1. MgNaSb (F-43m): ML-DD-r2SCANH with spin-orbit coupling estimated band gap E$_{g}$ 1.8 eV
2. InNi$_{2}$Rh$_{4}$Zn (P3m1): ML-r2SCAN estimated band gap E$_{g}$ 0.0 eV
3. AsClH$_{4}$ (C2/m): ML-r2SCAN+rVV10 (remark: without LO-TO splitting) highest Γ-point phonon frequency 2622 1/cm
4. MoNiO$_{3}$ (Cmcm): ML-r2SCAN α$_{V}$/3 at 300 K 7 ppm/K
5. Hf (P6/mmm), dilute limit of Pd doping: ML-r2SCAN E$_{sol}$ relative to the pure solute element -0.3 eV
6. Pb(110)–1L-arsenene interface: ML-r2SCAN+rVV10 with HSE06 band edges (remark: this method failed a lab check) E$_{c}$ − E$_{F}$ at the interface 0.6 eV
7. CsO$_{3}$RbSe (P-3m1), point defect v$_{\mathrm{O}}^{0}$, under oxygen-rich conditions: ML-r2SCAN energy of formation 2.9 eV
8. ZrIr$_{2}$/InAlAs$_{2}$(001) Schottky junction: ML-r2SCAN with HSE06 band edges (remark: this method failed a lab check) E$_{c}$ − E$_{F}$ at the interface 0.5 eV
9. film of CoLa on a-HfSiO$_{4}$: ML-r2SCAN (remark: a learned potential made the glass) unrelaxed W$_{sep}$ 2.0 J/m²
10. LaO(OH) (Pmn21), (010) surface: ML-r2SCAN+rVV10 E$_{vac}$ − E$_{VBM}$ 5.0 eV
11. AlMn$_{2}$O$_{4}$ (Imma): ML-r2SCAN+U (remark: without LO-TO splitting) highest Γ-point phonon frequency 710 1/cm
12. cubic KZnF$_{3}$(110)/cubic Si(111) stack, coincidence cell 2: ML-r2SCAN+rVV10 (remark: this method failed a lab check) ideal work of separation (W$_{sep}$) 1.5 J/m²